Estimated by a model fitted to DFT

Within ML-HSE, the Au-vacancy pair (Au_C–V_Si) in 4H-SiC [P63mc] is found to have a binding energy (positive if they attract) (Au_C(+1) + v_Si(0) → Au_C–v_Si(+1)) of 4.59 eV.
Within estimated HSE, the Li-O pair (Li_i–O_i) in baddeleyite-type HfO2 (remark: shallow levels aren't counted) is found to have a transition level above valence band (+1/-1) of 2.12 eV.
Br on C's site next to Br on C's site in C [Fd-3m] was studied in ML-predicted HSE, where its binding energy (positive if they attract) (Br_C(+2) + Br_C(+2) → Br_C–Br_C(+4)) equals -1.77 eV.
The Mn-H pair (Mn_Ga–H_i) in monoclinic Ga2O3 was studied in ML-predicted HSE, where its binding energy (positive if they attract) (Mn_Ga(0) + H_i(+1) → Mn_Ga–H_i(+1)) equals 0.13 eV.
The C-N pair (C_O–N_i) in monoclinic ZrO2 was studied in ML-estimated HSE (remark: shallow levels aren't counted), where its transition level above valence band (-1/-3) equals 4.03 eV.
Within surrogate HSE, the Mg-Sr pair (Mg_In–Sr_In) in indium phosphide InP is found to have a binding energy (positive if they attract) (Mg_In(-1) + Sr_In(+1) → Mg_In–Sr_In(0)) of 0.44 eV.
Within ML-HSE, the Nb-Zr pair (Nb_Ga–Zr_Ga) in gallium nitride GaN (remark: shallow levels aren't counted) is found to have a transition level below conduction band (+2/+1) of 1.08 eV.
A vacancy of Si next to interstitial O in Si2N2O [Cmc21] was studied in ML-HSE, where its binding energy (positive if they attract) (v_Si(-2) + O_i(-2) → v_Si–O_i(-4)) equals -0.55 eV.
Bi on Si's site next to interstitial Li in diamond cubic Si [Fd-3m] was studied in surrogate HSE (remark: shallow levels aren't counted), where its transition level above valence band (+1/0) equals 0.94 eV.
Within ML-predicted HSE, Se on S's site next to Y on Mo's site in 2H-MoS2 [P63/mmc] is found to have a binding energy (positive if they attract) (Se_S(0) + Y_Mo(-2) → Se_S–Y_Mo(-2)) of -0.03 eV.
Within estimated r²SCAN, Pd migration by the interstitial mechanism in Sc2O3 [Ia-3] (bixbyite, charge +1) is found to have a migration barrier of 1.04 eV.
Within ML-HSE, a pair made of a vanadium interstitial and a vanadium interstitial in α-Al2O3 is found to have a binding energy (positive if they attract) (Fermi level at mid-gap) of 0.8 eV.
The F-O pair (F_As–O_As) in cubic BAs was studied in estimated HSE (remark: shallow levels aren't counted), where its transition level above valence band (0/-1) equals 1.31 eV.
The C-Zn pair (C_La–Zn_La) in hexagonal La2O3 [P-3m1] was studied in ML-predicted HSE (remark: shallow levels aren't counted), where its transition level above valence band (-5/-6) equals 4.54 eV.
Within estimated r²SCAN, Sn diffusing interstitially in zinc-blende ZnS (q=+2) is found to have a migration barrier of 1.09 eV.
The Re-In pair (Re_In–In_i) in cubic In2O3 was studied in surrogate HSE, where its binding energy (positive if they attract) (between neutral defects) equals 1.09 eV.